# Approximate values from a learned model for materials that may not exist (not simulated directly)

| crystal | method | remark | result |
|---|---|---|---|
| amorphous Ge12As3Te85 | ML-r2SCAN+D3 | a learned potential made the glass | predicted E_gap (excl. tail states) 0.91 eV |
| amorphous lanthanum silicon scandium aluminum oxide (Si/(La+Si+Sc+Al) = 0.39, Sc/(La+Si+Sc+Al) = 0.07, Al/(La+Si+Sc+Al) = 0.07) | ML-hybrid DFT (HSE06) | a learned potential made the glass | predicted Eg (with band tails) 5.64 eV |
| amorphous Sr50Si43Sc7 oxynitride with 32% N | ML-hybrid DFT (HSE06) | a learned potential made the glass | predicted Eg (with band tails) 3.59 eV |
| amorphous AlSiYON (21.1 at.% Al, 16.6 at.% Si, 2.8 at.% Y, 40.5 at.% O and 19 at.% N) | ML-DFT (r2SCAN) | a learned potential made the glass | predicted Eg (with band tails) 3.43 eV |
| amorphous Se82La18 oxide | ML-hybrid DFT (HSE06) | a learned potential made the glass | predicted Eg (with band tails) 4.43 eV |
| amorphous Te-Si-Se (29 at.% Si and 27 at.% Se, balance Te) | ML-hybrid DFT (HSE06) | a learned potential made the glass | predicted E_gap (excl. tail states) 2.05 eV |
| amorphous S-Sb (47 at.% Sb, balance S) | ML-r2SCAN+D3 | a learned potential made the glass | predicted E_gap (excl. tail states) 1.60 eV |
| amorphous Se-As-Ga-Si (37 at.% As, 7 at.% Ga and 4 at.% Si, balance Se) | ML-hybrid DFT (HSE06) | a learned potential made the glass | predicted E_gap (excl. tail states) 2.13 eV |